Estimated by a model fitted to DFT

diamond cubic Si (space group Fd-3m), Br substituting for Si as a nearest neighbour of a single Bi atom replacing Si | estimated HSE06 | energy released by the reaction Bi_Si(+1) + Br_Si(0) → Bi_Si–Br_Si(+1) 0.87 eV
monoclinic HfO2 (space group P21/c), single Mn interstitial next to the Cr_i defect | ML-predicted HSE06 | binding energy when E_F lies at the host's own trapped hole's level -3.38 eV
HfZrO4 (space group Pc), In on the Zr site beside B substituting for Hf, an ordered alloy | surrogate HSE06 | binding energy (positive if they attract) (Fermi level at mid-gap) 0.17 eV
rutile SnO2 (space group P42/mnm), Ca substituting for Sn next to Cl at an O site | estimated HSE06 | association energy for Ca_Sn(-2) + Cl_O(+1) → Ca_Sn–Cl_O(-1) 1.44 eV
germanium, Ni_i defect and interstitial Li on neighbouring sites | estimated HSE06 | binding energy (positive if they attract) (between neutral defects) 0.11 eV
β-SiC, N in place of one Si atom paired with a Sb_Si substitution | estimated HSE06 | binding energy of the complex formed via N_Si(+1) + Sb_Si(+1) → N_Si–Sb_Si(+2) -0.25 eV
cubic Sc2O3 (space group Ia-3), substitutional Y on the Sc site and the Cd-on-Sc substitution on neighbouring sites | surrogate HSE06 | binding energy associated with Cd_Sc(+1) + Y_Sc(0) → Cd_Sc–Y_Sc(+1) 0.19 eV
crystalline InGaZnO4, with Ga and Zn ordered in rows, 1NN complex of the Ag_Ga substitutional defect with a single Re atom replacing Zn | surrogate HSE06 | pair binding energy for a Fermi level at the conduction band's bottom 1.15 eV
β-Si3N4, Ga on Si's site next to O on N's site | ML-HSE06 | pair binding energy for a Fermi level at the conduction band's bottom -1.34 eV
zinc-blende GaAs, single Na atom replacing Ga adjacent to Li at an interstitial site | estimated HSE06 | binding energy (positive if they attract) (between neutral defects) 1.82 eV
α-quartz SiO2, complex of one N atom in place of a host O atom and an extra Cu atom between lattice sites at nearest-neighbour separation | ML-HSE06 | binding energy (positive if they attract) (N_O(-1) + Cu_i(+1) → N_O–Cu_i(0)) 2.01 eV
wurtzite AlN (space group P63mc), Ga on N's site next to Zn on Al's site | surrogate HSE06 | pair binding energy (Ga_N(-1) + Zn_Al(-1) → Ga_N–Zn_Al(-2)) -0.21 eV
HfSiO4 (space group I41/amd), 1NN complex of Fe at an interstitial site with S occupying one O site | estimated HSE06 | binding energy (positive if they attract) (S_O(+2) + Fe_i(+3) → S_O–Fe_i(+5)) -1.39 eV
rock-salt MgO, Y on Mg's site next to a vacancy of O | surrogate HSE06 | charge-conserving binding energy for Y_Mg(0) + v_O(0) → Y_Mg–v_O(0) 0.91 eV
h-BN (space group P63/mmc), empty B lattice site and one Na atom in place of a host B atom on neighbouring sites | estimated HSE06 | energy gain upon Na_B(0) + v_B(-1) → Na_B–v_B(-1) 4.29 eV
wurtzite GaN (space group P63mc), one C atom in an interstitial position in the first coordination shell of one Sr atom in place of a host Ga atom | ML-predicted HSE06 | Fermi-level-dependent binding energy at the valence band's top 0.71 eV
A-La2O3, Y at a site normally held by La and C occupying one O site side by side | surrogate HSE06 | pair binding energy (C_O(+2) + Y_La(0) → C_O–Y_La(+2)) 0.53 eV
2H-MoS2 (space group P63/mmc), nearest-neighbour pair of substitutional F on the S site and C at a site normally held by Mo | ML-predicted HSE06 | binding energy (positive if they attract) (Fermi level at the valence band's top) 1.03 eV
zinc-blende ZnSe, interstitial F atom immediately neighbouring the Ca_Zn substitutional defect | ML-predicted HSE06 | binding energy in the neutral charge state 0.39 eV
sinoite (Si2N2O), Te at a site normally held by O immediately neighbouring one Cd atom in place of a host Si atom | surrogate HSE06 | charge-neutral pair binding energy 2.82 eV
rutile GeO2, complex of a Ga_Ge substitution and a nickel atom at an interstitial site | estimated HSE06 | binding energy (positive if they attract) (Ga_Ge(-1) + Ni_i(+2) → Ga_Ge–Ni_i(+1)) 1.09 eV
β-Ga2O3, first-neighbour pair formed by Se on the O sublattice and one Cu atom in place of a host Ga atom | surrogate HSE06 | binding energy with pair and constituents neutral 1.49 eV
bixbyite In2O3, carbon at an oxygen site next to interstitial oxygen | surrogate HSE06 | pair binding energy for a Fermi level at the conduction band's bottom 3.56 eV
zinc-blende BAs, Te on As's site next to interstitial Na | ML-predicted HSE06 | binding energy (positive if they attract) (Fermi level at the conduction band's bottom) -0.07 eV
ceria (CeO2), complex of a single K interstitial and one O atom in place of a host Ce atom at nearest-neighbour separation | surrogate HSE06 | binding energy (positive if they attract) (O_Ce(-3) + K_i(+1) → O_Ce–K_i(-2)) 1.53 eV
bulk 2H-WSe2, complex of the Cu-on-W substitution and the V_Se defect at nearest-neighbour separation | surrogate HSE06 | pair binding energy (Cu_W(-1) + v_Se(0) → Cu_W–v_Se(-1)) 1.18 eV
bulk 2H-WS2, Ga on W's site next to O on S's site | ML-predicted HSE06 | binding energy with the Fermi level at the conduction band's bottom 0.18 eV
monoclinic ZrO2 (space group P21/c), P substituting for O immediately neighbouring the Ga_Zr substitutional defect | ML-HSE06 | binding energy (positive if they attract) (between neutral defects) 3.49 eV
cubic InP (space group F-43m), V_In defect and an extra F atom between lattice sites on neighbouring sites | ML-HSE06 | binding energy (positive if they attract) (v_In(0) + F_i(0) → v_In–F_i(0)) 1.53 eV
diamond, As on C's site next to K on C's site | ML-HSE06 | binding energy of the neutral pair 6.44 eV
cubic Y2O3, F on the O sublattice and La substituting for Y on neighbouring sites | estimated HSE06 | binding energy, neutral complex from neutral partners 0.13 eV
tetragonal SrTiO3, Ge on Ti's site next to La on Sr's site | estimated HSE06 | binding energy with the Fermi level at the conduction band's bottom -0.16 eV